Machine-learning estimates, not calculations

{"formula": "monoclinic HfO2", "sg": "P21/c", "case": "single Cr interstitial with one Mn atom in an interstitial position as its nearest neighbour", "xc": "ML-predicted HSE06", "remark": "shallow levels aren't counted", "+6/+5 transition level relative to the CBM (downward) [eV]": 4.31}
{"formula": "tetragonal SrTiO3", "case": "complex of copper at a titanium site and rhenium on the titanium site", "xc": "ML-estimated HSE06", "stabilization energy of the pair in Cu_Ti(-3) + Re_Ti(+2) → Cu_Ti–Re_Ti(-1) [eV]": 0.44}
{"formula": "InGaZnO4", "sg": "P2/m", "case": "O_Ga-Zr_Zn pair, an ordered alloy", "xc": "ML-HSE06", "remark": "shallow levels aren't counted", "transition level above valence band (+2/+1) [eV]": 1.73}
{"formula": "wurtzite GaN", "case": "one O atom in place of a host N atom as a nearest neighbour of a single K atom replacing Ga", "xc": "ML-HSE06", "remark": "shallow levels aren't counted", "transition level above valence band (0/-1) [eV]": 0.95}
{"formula": "bixbyite In2O3", "sg": "Ia-3", "case": "Be in place of one In atom next to Hf on the In site", "xc": "ML-predicted HSE06", "binding energy evaluated at mid-gap [eV]": 0.52}
{"formula": "wurtzite AlN", "case": "complex of Al substituting for N and a P atom occupying a N site", "xc": "surrogate HSE06", "association energy for Al_N(+2) + P_N(0) → Al_N–P_N(+2) [eV]": 0.93}
{"formula": "anatase TiO2", "sg": "I41/amd", "case": "substitutional lithium on the titanium sublattice beside arsenic at a titanium site", "xc": "surrogate HSE06", "binding energy for E_F pinned at the conduction band's bottom [eV]": 0.01}
{"formula": "ZnSe", "sg": "F-43m", "case": "S on Se moving with a neighbouring V_Se, q = +1, zinc-blende", "xc": "ML-predicted HSE06", "migration enthalpy [eV]": 1.94}